Estimated by a model fitted to DFT

* ZrB₁₂(100)/Ni₂Ge(001): ML-predicted r²SCAN+rVV10 work of separation (WoS) 4.15 J/m²
* Ru₂B₃(101̄2)/TaO₂(110): ML-predicted r²SCAN+rVV10 work of separation (WoS) 2.46 J/m²
* rhombohedral CuAlO₂(011̄2)/cubic PbTiO₃(100): ML-predicted r²SCAN+rVV10 work of separation (WoS) 1.05 J/m²
* MnGa(001)/VTc(110): ML-predicted r²SCAN+rVV10 work of separation (WoS) 4.55 J/m²
* Pm-3m TlCl(100) on Cmcm InI(010): ML-predicted r²SCAN+rVV10 work of separation (WoS) 0.24 J/m²
* CoGe₂(201)/Rb₂Se(110): ML-predicted r²SCAN+rVV10 (remark: this method failed a lab check: work of separation) work of separation (WoS) 0.61 J/m²
* P63/mmc Ti3Al(0001) on P213 PdGa(110): ML-predicted r²SCAN+rVV10 work of separation (WoS) 3.63 J/m²
* P63/mmc Dy(0001) on P63/mmc Mg(10-11): ML-predicted r²SCAN+rVV10 work of separation (WoS) 1.82 J/m²
* Mo₂N(001)/TlI(001): ML-predicted r²SCAN+rVV10 (remark: this method failed a lab check: work of separation) work of separation (WoS) 0.95 J/m²
* Na₂Se(110)/perovskite CaSnO₃(100): ML-predicted r²SCAN+rVV10 work of separation (WoS) 0.72 J/m²
* P42/mnm CrO2(101) on Fm-3m ScB12(111): ML-predicted r²SCAN+rVV10 work of separation (WoS) 3.32 J/m²
* P4/mmm TiAl(001) on Cmc21 Si2N2O(100): ML-predicted r²SCAN+rVV10 (remark: this method failed a lab check: work of separation) work of separation (WoS) 3.84 J/m²